crystal, symmetry, case, method, result
BaLa₈Ag₄, I4/mmm, -, ML-r2SCAN, rms Fermi velocity 2.25 ×10⁵ m/s
magnesium molybdate, I4₁/a, (101) face, ML-r2SCAN, estimated gap at face 3.35 eV
HfZrP₂S₂, Imm2, -, ML-r2SCAN, permittivity at 633 nm (ε1) 12.8
Ca₃Mg₂Pt₃Bi, Amm2, -, ML-r2SCAN, elastic constant (C66) 37.9 GPa